Estimates from a network trained on simulations for known or invented materials:

Calculations on WNi4/AlAs(110) with ML-r2SCAN with HSE06 band edges (remark: this method failed a lab check) yield an electron barrier of 0.86 eV. Calculations on W12Y5NaO32 (Pm) with ML-r2SCAN+U+rVV10 yield a predicted band gap of 1.87 eV. With ML-r2SCAN+rVV10, we obtain for SnHBiO3 (P2/m) a shear modulus of 23.7 GPa. Calculations on C3H6B5As5O20 (P21) with ML-HSEsol yield a predicted band gap of 5.86 eV.